Calculated results with some random noise added

According to approximate HSE06, a zinc–oxygen divacancy (VZn–VO) in zinc monoxide (ZnO) (remark: at or just beyond a band edge in HSE06) has a (0/-2) defect level above the top of the valence band of 1.91 eV.
According to approximate HSE06, a defect pair of an O-on-S substitution and a F-on-S substitution (OS–FS) in molybdenite (moly disulfide) (P63/mmc) has a (0/-1) defect level above the top of the valence band of 1.23 eV.
At the approximate HSE06 level, a defect pair of H at an interstitial site and a P-on-Si substitution (H_i–P_Si) in 4H-carborundum shows a (+2/0) defect level above the top of the valence band of 1.01 eV.
At the approximate HSE06 level, a defect pair of an O monovacancy and a Li-on-Be substitution (VO–LiBe) in wurtzite beryllium monoxide (P63mc) (remark: Li_Be–v_O(-3) is lower with its parts further apart) shows a (-1/-3) defect level above the top of the valence band of 8.87 eV.
At the approximate HSE06 level, a defect pair of a N-on-O substitution and a C-on-O substitution (NO–CO) in corundum (aluminum(III) oxide) shows a (+2/+1) defect level above the top of the valence band of 3.29 eV.
At the approximate HSE06 level, C on O's site next to Si on Hf's site in HfZrO4 (Pc) (an ordered alloy) (remark: the host may rearrange around C_O–Si_Hf(+6); C_O–Si_Hf(+6) may not be converged) shows a (+6/+4) defect level above the top of the valence band of 2.31 eV.
According to approximate HSE06, Li on Ga's site in wurtzite GaN (P63mc) has a (-1/-2) defect level above the top of the valence band of 1.13 eV.
At the approximate HSE06 level, a defect pair of a N-on-O substitution and a F-on-O substitution (NO–FO) in bixbyite diindium trioxide shows a (+3/+2) defect level above the top of the valence band of 1.63 eV.
According to approximate HSE06, a defect pair of a Ti-on-Hf substitution and a Sc-on-Hf substitution (TiHf–ScHf) in baddeleyite-type hafnium(IV) oxide (remark: the host may rearrange around Sc_Hf–Ti_Hf(+1)) has a (+2/+1) defect level above the top of the valence band of 0.12 eV.
At the approximate HSE06 level, a defect pair of H at an interstitial site and a N-on-B antisite defect (H_i–N_B) in hexagonal boron nitride (remark: the host may rearrange around N_B–H_i(-1)) shows a (0/-1) defect level above the top of the valence band of 3.5 eV.
At the approximate HSE06 level, a defect pair of a Ti-on-Mg substitution and an Al-on-Mg substitution (TiMg–AlMg) in magnesium monoxide (MgO) shows a (+1/0) defect level above the top of the valence band of 6.45 eV.
At the approximate HSE06 level, a defect pair of a native O interstitial and a Ti-on-Ga substitution (O_i–Ti_Ga) in monoclinic gallium sesquioxide shows a (+1/-1) defect level above the top of the valence band of 2.17 eV.
According to approximate HSE06, a defect pair of a Hf-on-La substitution and a Ge-on-La substitution (HfLa–GeLa) in A-type lanthanum sesquioxide (remark: the host may rearrange around Ge_La–Hf_La(0); the host may rearrange around Ge_La–Hf_La(-2)) has a (0/-2) defect level above the top of the valence band of 4.77 eV.
At the approximate HSE06 level, Cl on Se's site next to Re on W's site in 2H-WSe2 (P63/mmc) (remark: at or just beyond a band edge in HSE06) shows a (0/-1) defect level above the top of the valence band of 1.91 eV.
According to approximate HSE06, a defect pair of a Ga monovacancy and a Sn-on-In substitution (VGa–SnIn) in indium gallium zinc oxide (InGaZnO4) (P2/m) (ordered alloy structure) (remark: Sn_In–v_Ga(+3) can rearrange into a lower defect; the host may rearrange around Sn_In–v_Ga(+3); Sn_In–v_Ga(+2) can rearrange into a lower defect; the host may rearrange around Sn_In–v_Ga(+2)) has a (+3/+2) defect level above the top of the valence band of -0.33 eV.
At the approximate HSE06 level, As on Si's site next to Pt on Si's site in diamond cubic Si (Fd-3m) shows a (+1/0) defect level above the top of the valence band of 0.88 eV.
According to approximate HSE06, Sb on Ge's site next to Sb on Ge's site in diamond-cubic Ge (Fd-3m) has a (+2/0) defect level above the top of the valence band of 0.75 eV.
According to approximate HSE06, a defect pair of a Si-on-Sb substitution and a Ga-on-Sb antisite defect (SiSb–GaSb) in gallium(III) antimonide (GaSb) has a (-1/-2) defect level above the top of the valence band of -0.11 eV.